Machine-learning estimates, not calculations

Task: estimate the estimated r2SCAN+rVV10 result for the Sm(0001) [P6_3/mmc]/Sr2Sn(101) [Pnma] interface (remark: this method failed a lab check: work of separation).
Answer: work of separation 1.42 J/m²

Task: estimate the estimated r2SCAN+rVV10 result for the Ca4P2O(001) [I4/mmm]/ZrO2(111) [Fm-3m] interface.
Answer: work of separation 0.82 J/m²

Task: estimate the estimated r2SCAN+rVV10 result for the LaNi2(110) [Fd-3m]/TiH2(112) [I4/mmm] interface.
Answer: work of separation 2.2 J/m²

Task: estimate the estimated r2SCAN+rVV10 result for P-3m1 Zr5Te6(10-10) on Fm-3m ThO2(111) (remark: this method failed a lab check: work of separation).
Answer: work of separation 0.83 J/m²

Task: estimate the estimated r2SCAN+rVV10 result for the Nb5Te4(100) [I4/m]/FeGa3(101) [P4_2/mnm] interface (remark: this method failed a lab check: work of separation).
Answer: work of separation 1.29 J/m²

Task: estimate the estimated r2SCAN+rVV10 result for the Be(0001) [P6_3/mmc]/CoCr2O4(110) [Fd-3m] interface (remark: this method failed a lab check: work of separation).
Answer: work of separation 1.91 J/m²

Task: estimate the estimated r2SCAN+rVV10 result for the SrHg(111) [Pm-3m]/HfIr3(111) [Pm-3m] interface.
Answer: work of separation 2.67 J/m²

Task: estimate the estimated r2SCAN+rVV10 result for the HfIr3(111) [Pm-3m]/GeO2(10-10) [P3_121] interface (remark: this method failed a lab check: work of separation).
Answer: work of separation 3.59 J/m²

Task: estimate the estimated r2SCAN+rVV10 result for the FeNi3(100) [Pm-3m]/MgTe2(100) [Pa-3] interface (remark: this method failed a lab check: work of separation).
Answer: work of separation 1.84 J/m²

Q: What does estimated r2SCAN+rVV10 give for the TaN(10-10) [P-6m2]/Si(100) [Fd-3m] interface (remark: this method failed a lab check: work of separation)?
A: The work of separation is 1.73 J/m².

Q: What does estimated r2SCAN+rVV10 give for the TiTe2(0001) [P-3m1]/YPt3(111) [Pm-3m] interface?
A: The work of separation is 1.37 J/m².

Q: What does estimated r2SCAN+rVV10 give for Pnma NiSi(001) on Pm-3m Ca3BiN(100) (remark: this method failed a lab check: work of separation)?
A: The work of separation is 2.26 J/m².

Q: What does estimated r2SCAN+rVV10 give for the Ni3P(100) [I-4]/W(100) [Im-3m] interface?
A: The work of separation is 5.55 J/m².

Task: estimate the estimated r2SCAN+rVV10 result for the TbHg(111) [Pm-3m]/CuInTe2(001) [I-42d] interface (remark: this method failed a lab check: work of separation).
Answer: work of separation 2.32 J/m²

Task: estimate the estimated r2SCAN+rVV10 result for the Tm(0001) [P6_3/mmc]/SnS2(0001) [P-3m1] interface (remark: this method failed a lab check: work of separation).
Answer: work of separation 3.72 J/m²

Q: What does estimated r2SCAN+rVV10 give for I4/mcm V5Si3(110) on Fm-3m Th(111)?
A: The work of separation is 3.28 J/m².

Q: What does estimated r2SCAN+rVV10 give for the ZrN(100) [Fm-3m]/TaON(100) [P2_1/c] interface (remark: this method failed a lab check: work of separation)?
A: The work of separation is 1.96 J/m².

Q: What does estimated r2SCAN+rVV10 give for the LaMg(111) [Pm-3m]/Mo5Si3(110) [I4/mcm] interface?
A: The work of separation is 2.6 J/m².

Q: What does estimated r2SCAN+rVV10 give for the Sc2S3(001) [Fddd]/InP(110) [F-43m] interface?
A: The work of separation is 0.64 J/m².

Q: What does estimated r2SCAN+rVV10 give for Im-3m Cs(100) on F-43m CdS(110) (remark: this method failed a lab check: work of separation)?
A: The work of separation is 1.06 J/m².

Q: What does estimated r2SCAN+rVV10 give for the Hf(10-10) [P6_3/mmc]/Cu3Ge(001) [Pmmn] interface?
A: The work of separation is 3.5 J/m².

Task: estimate the estimated r2SCAN+rVV10 result for the TbTe(100) [Fm-3m]/B6As(0001) [R-3m] interface (remark: this method failed a lab check: work of separation).
Answer: work of separation 1.65 J/m²

Q: What does estimated r2SCAN+rVV10 give for the HfGe2(001) [Cmcm]/Cd(0001) [P6_3/mmc] interface?
A: The work of separation is 1.27 J/m².

Q: What does estimated r2SCAN+rVV10 give for the Co(0001) [P6_3/mmc]/ScPt(110) [Pm-3m] interface?
A: The work of separation is 3.26 J/m².